Surrogate-model predictions

trigonal La2O2S(01-11) grown on rhombohedral KSmS2(10-11) was studied in ML-r²SCAN+rVV10, where its work per unit area to separate the interface into two free surfaces equals 0.78 J/m^2.
Within ML-r²SCAN+rVV10, delafossite PtCoO2(0001) grown on trigonal CaZn2As2(0001) (remark: this method failed a lab check: work of separation) is found to have a work per unit area to separate the interface into two free surfaces of 3.15 J/m^2.
Within ML-r²SCAN+rVV10, the Al(001)/X2 oxyorthosilicate-type Y2SiO5(001) interface (remark: this method failed a lab check: a work of adhesion's change between two substrates) is found to have a reversible work per unit area to separate the interface into two free surfaces of 0.91 J/m^2.
Within ML-r²SCAN+rVV10, trigonal TiTe2(0001) grown on cubic PtAl(111) is found to have a work per unit area to separate the interface into two free surfaces of 1.1 J/m^2.